Calculated results with some random noise added

## ZnO (zinc oxide), complex of substitutional silver on the zinc site and substitutional fluorine on the oxygen site (AgZn–FO)
approximate DFT-HSE06 results
complex binding energy for neutral pair from neutral constituents (energy released on pairing): 2.32 eV

## diamond cubic Si in Fd-3m, Au on Si's site next to B on Si's site
approximate DFT-HSE06 results
complex binding energy for (Au_{Si}-B_{Si})[1-] formed from Au_{Si}[0] + B_{Si}[1-] (energy released on pairing): -0.34 eV

## LaAlO3 in R-3c, Pd migration by the interstitial mechanism, rhombohedral, charge 0
approximate DFT-r2SCAN results
ΔEm for 3D migration: 0.62 eV

## α-quartz SiO2 in P3221, F on O's site next to Mg on Si's site
approximate DFT-HSE06 results
remark: F_O–Mg_Si(-3) may not be converged; at or just beyond a band edge in HSE06
charge-state transition level (1-/3-) referenced to the VBM: 7.79 eV

## AlN (aluminum nitride), complex of substitutional carbon on the nitrogen site and a vacant aluminum site (CN–VAl)
approximate DFT-HSE06 results
remark: C_N–v_Al(+5) can rearrange into a lower defect; C_N–v_Al(+5) may not be converged; C_N–v_Al can rearrange into a lower defect; C_N(+4) may not be converged; v_Al can rearrange into a lower defect
complex binding energy for (C_{N}-Va_{Al})[5+] formed from C_{N}[4+] + Va_{Al}[1+] (energy released on pairing): 6.72 eV

## BN in F-43m, F migration by the interstitial mechanism, zinc-blende, charge +1
approximate DFT-r2SCAN results
remark: r2SCAN's barrier changed by +0.38 eV from the smaller supercell to the larger, so it may not be converged in the cell's size
ΔEm for 3D migration: 1.53 eV

## GaN (gallium nitride), complex of substitutional indium on the gallium site and a hydrogen interstitial (In_{Ga}–H_{i})
approximate DFT-HSE06 results
complex binding energy for (In_{Ga}-H_{i})[1-] formed from In_{Ga}[0] + H_{i}[1-] (energy released on pairing): 0 eV

## InP (indium phosphide), complex of substitutional selenium on the phosphorus site and a hydrogen interstitial (Se_{P}–H_{i})
approximate DFT-HSE06 results
complex binding energy for (Se_{P}-H_{i})[2+] formed from Se_{P}[1+] + H_{i}[1+] (energy released on pairing): -0.69 eV

## monoclinic hafnium oxide in P2_1/c, complex of substitutional carbon on the oxygen site and substitutional silicon on the hafnium site (CO–SiHf)
approximate DFT-HSE06 results
remark: C_O–Si_Hf(+6) has rearranged away from the named sites; C_O–Si_Hf(+6) may not be converged
charge-state transition level (6+/4+) referenced to the VBM: 2.09 eV

## MgO (magnesium oxide), complex of substitutional aluminum on the magnesium site and substitutional aluminum on the magnesium site (AlMg–AlMg)
approximate DFT-HSE06 results
remark: at or just beyond a band edge in HSE06
charge-state transition level (2+/0) referenced to the VBM: 6.67 eV

## InGaZnO4 (IGZO) in P2/m, complex of substitutional lithium on the zinc site and a hydrogen interstitial (Li_{Zn}–H_{i}), ordered alloy structure
approximate DFT-HSE06 results
complex binding energy for Fermi energy at mid-gap (energy released on pairing): 0.98 eV

## monoclinic gallium oxide, complex of substitutional fluorine on the oxygen site and substitutional sulfur on the oxygen site (FO–SO)
approximate DFT-HSE06 results
remark: the host may rearrange around F_O–S_O(+5); F_O–S_O(+5) may not be converged; S_O(+4) may not be converged; the host may rearrange around S_O(+4)
complex binding energy for (F_{O}-S_{O})[5+] formed from F_{O}[1+] + S_{O}[4+] (energy released on pairing): -1.04 eV

## ordered Hf0.5Zr0.5O2 in Pc, complex of substitutional fluorine on the oxygen site and a native oxygen interstitial (F_{O}–O_{i}), ordered alloy structure
approximate DFT-HSE06 results
remark: F_O–O_i(-1) has rearranged away from the named sites
complex binding energy for (F_{O}-O_{i})[1-] formed from F_{O}[1+] + O_{i}[2-] (energy released on pairing): 0.73 eV

## monoclinic zirconia in P2_1/c, complex of substitutional chlorine on the oxygen site and substitutional hafnium on the zirconium site (ClO–HfZr)
approximate DFT-HSE06 results
remark: Cl_O–Hf_Zr(+3) has rearranged away from the named sites; the host may rearrange around Cl_O–Hf_Zr(+3); the host may rearrange around Cl_O(+3)
complex binding energy for (Cl_{O}-Hf_{Zr})[3+] formed from Cl_{O}[3+] + Hf_{Zr}[0] (energy released on pairing): 0.07 eV

## zircon-type hafnium silicate, complex of substitutional aluminum on the silicon site and substitutional aluminum on the silicon site (AlSi–AlSi)
approximate DFT-HSE06 results
remark: the host may rearrange around Al_Si–Al_Si(+2); the host may rearrange around Al_Si–Al_Si(+1)
charge-state transition level (2+/1+) referenced to the VBM: 0.15 eV

## CuAu-I ordered In0.5Ga0.5As, complex of substitutional silicon on the indium site and a hydrogen interstitial (Si_{In}–H_{i}), ordered alloy structure
approximate DFT-HSE06 results
complex binding energy for neutral pair from neutral constituents (energy released on pairing): 0.17 eV

## GaAs (gallium arsenide), complex of substitutional boron on the gallium site and a hydrogen interstitial (B_{Ga}–H_{i})
approximate DFT-HSE06 results
complex binding energy for Fermi energy at the conduction band edge (energy released on pairing): 0.64 eV

## C (carbon) in Fd-3m, complex of substitutional boron and substitutional germanium (BC–GeC)
approximate DFT-HSE06 results
charge-state transition level (1+/0) referenced to the VBM: 0.12 eV

## zinc-blende Si0.5Ge0.5 in F-43m, complex of substitutional boron on the germanium site and an oxygen interstitial (B_{Ge}–O_{i}), ordered alloy structure
approximate DFT-HSE06 results
complex binding energy for neutral pair from neutral constituents (energy released on pairing): 0.48 eV

## Ti (titanium) in P6_3/mmc, vanadium–vacancy pair moving on the titanium sublattice, hcp
approximate DFT-r2SCAN results
remark: The search reached its limit of time before it had tried every likely hop, so a lower path is likelier than usual
ΔEm for 3D migration: 0.63 eV

## hexagonal lanthanum oxide, complex of substitutional silicon on the lanthanum site and a hydrogen interstitial (Si_{La}–H_{i})
approximate DFT-HSE06 results
charge-state transition level (2+/0) under the CBM: 1.52 eV

## SiC (silicon carbide) in F-43m, phosphorus–vacancy pair moving on the silicon sublattice, 3C, neutral charge state, unpaired electrons: 1
approximate DFT-r2SCAN results
ΔEm for 3D migration: 4.58 eV

## sapphire (alumina), complex of substitutional carbon on the oxygen site and a copper interstitial (C_{O}–Cu_{i})
approximate DFT-HSE06 results
remark: C_O–Cu_i(+7) may not be converged; C_O–Cu_i(+5) can rearrange into a lower defect; C_O–Cu_i(+5) may not be converged; the host may rearrange around C_O–Cu_i(+5); the host may rearrange around C_O–Cu_i(+7); a level of C_O–Cu_i may be missing
charge-state transition level (7+/5+) referenced to the VBM: 0.95 eV

## WSe2 (tungsten diselenide) in P6_3/mmc, interstitial fluorine diffusion, bulk 2H, 1- charge state
approximate DFT-r2SCAN results
remark: r2SCAN's barrier changed by -0.10 eV from the smaller supercell to the larger, so it may not be converged in the cell's size
E_mig within the (0 0 1) plane: 1.21 eV

## c-indium oxide, complex of substitutional carbon on the oxygen site and substitutional silicon on the indium site (CO–SiIn)
approximate DFT-HSE06 results
remark: C_O–Si_In(+5) has rearranged away from the named sites; C_O–Si_In(+5) may not be converged; C_O–Si_In(+4) has rearranged away from the named sites
charge-state transition level (5+/4+) referenced to the VBM: 1.65 eV

## tetragonal SrTiO3 in I4/mcm, Mg on Ti's site next to Sc on Ti's site
approximate DFT-HSE06 results
remark: sensitive to the host's soft mode; the perfect host can distort, which the reference lacks; Mg_Ti–Sc_Ti(0) has rearranged away from the named sites; the host may rearrange around Mg_Ti–Sc_Ti(0); the host may rearrange around Mg_Ti(0)
complex binding energy for (Mg_{Ti}-Sc_{Ti})[0] formed from Mg_{Ti}[0] + Sc_{Ti}[1-] + h⁺ (energy released on pairing): -0.1 eV

## Si2N2O (disilicon dinitride oxide) in Cmc2_1, complex of substitutional carbon on the nitrogen site and a vacant nitrogen site (CN–VN)
approximate DFT-HSE06 results
remark: C_N–v_N(0) can rearrange into a lower defect; C_N–v_N can rearrange into a lower defect; v_N can rearrange into a lower defect
complex binding energy for (C_{N}-Va_{N})[0] formed from C_{N}[1-] + Va_{N}[1+] (energy released on pairing): 1.71 eV

## zinc-blende GaP in F-43m, O on P's site next to Te on P's site
approximate DFT-HSE06 results
remark: the host may rearrange around O_P–Te_P(0)
complex binding energy for Fermi energy at mid-gap (energy released on pairing): 0.79 eV

## GeO2 (germanium dioxide) in P4_2/mnm, interstitial molybdenum diffusion, rutile, 2+ charge state, unpaired electrons: 2
approximate DFT-r2SCAN results
ΔEm ([0 0 1] direction): 1.73 eV

## Y2O3 (yttrium oxide) in Ia-3, interstitial silicon diffusion, bixbyite, neutral charge state
approximate DFT-r2SCAN results
ΔEm for 3D migration: 1.72 eV

## Cu2O (cuprous oxide) in Pn-3m, complex of substitutional chlorine on the oxygen site and a vacant oxygen site (ClO–VO)
approximate DFT-HSE06 results
charge-state transition level (0/1-) referenced to the VBM: 1.01 eV